Machine-learning estimates, not calculations

## bixbyite In2O3, Fe_i–H_i center
surrogate HSE results
remark: shallow levels aren't counted
transition level ε(+3/+2) measured from the VBM: 1.58 eV

## Si2N2O in Cmc21, no. 36, migration of the copper interstitial, orthorhombic, 2+ charge state
surrogate r²SCAN results
migration barrier: 0.39 eV

## tetragonal SrTiO3 in I4/mcm, Re on Sr's site next to Si on O's site
ML-estimated HSE results
remark: shallow levels aren't counted
transition level ε(+8/+7) measured from the VBM: 1.43 eV

## cubic BAs in F-43m, no. 216, Ga_B–Hf_B center
ML-HSE results
binding energy Eb for Ga_B^{×} + Hf_B^{•} -> (Ga_B-Hf_B)^{•} (positive = bound): -0.06 eV

## cubic diamond (C), P_C–Pt_C center
surrogate HSE results
binding energy Eb for P_C^{•} + Pt_C′′ -> (P_C-Pt_C)′ (positive = bound): 2.96 eV

## 4H-SiC, Ga_C–Ge_Si center
ML-predicted HSE results
remark: shallow levels aren't counted
transition level ε(0/-1) measured from the VBM: 1.29 eV

## Sc2O3 in Ia-3, no. 206, migration of the iron interstitial, bixbyite, 3+ charge state
ML-estimated r²SCAN results
migration barrier: 1.51 eV

## alpha-GaN, Be_Ga–Mn_i center
surrogate HSE results
binding energy Eb for Be_Ga′ + Mn_i^{×} -> (Be_Ga-Mn_i)′ (positive = bound): 0.7 eV

## ZnTe in F-43m, no. 216, migration of the Nb_Zn–V_Zn pair, zinc-blende, 2- charge state
ML-predicted HSE results
migration barrier: 1.59 eV

## monoclinic HfO2 in P21/c, Cu on Hf's site next to interstitial Mn
ML-HSE results
remark: shallow levels aren't counted
transition level ε(+2/+1) measured from the VBM: 1.92 eV

## tungstenite (WS2) in P63/mmc, no. 194, Mo_W–Fe_i center
surrogate HSE results
remark: shallow levels aren't counted
transition level ε(+1/0) measured from the VBM: 1.26 eV

## wurtzite BeO, H_i–Na_i center
ML-predicted HSE results
binding energy Eb for H_i′ + Na_i′ -> (H_i-Na_i)′′ (positive = bound): -0.04 eV

## c-BN, P_B–Cl_i center
ML-predicted HSE results
remark: shallow levels aren't counted
transition level ε(+2/+1) measured from the VBM: 2.11 eV

## wurtzite ZnO in P63mc, Ga on O's site next to Sb on Zn's site
ML-HSE results
remark: shallow levels aren't counted
transition level ε(+1/0) measured from the VBM: 2.14 eV

## theta-Al2O3 in C2/m, no. 12, Ag_Al–Fe_i center
ML-predicted HSE results
binding energy Eb for Ag_Al′′ + Fe_i^{•} -> (Ag_Al-Fe_i)′ (positive = bound): 1.63 eV

## SiO2 in P3221, no. 154, migration of the zinc interstitial, α-quartz, 1+ charge state
ML-r²SCAN results
migration barrier: 0.11 eV